Surrogate-model predictions

| formula | functional | ideal work of separation [J m⁻²] |
|---|---|---|
| P63/mmc NiSb(10-11) on Im-3m Na(110) | ML-r2SCAN+rVV10 | 1.37 |
| LaPd3(100)/NbRu(110) junction | ML-r2SCAN+rVV10 | 4.31 |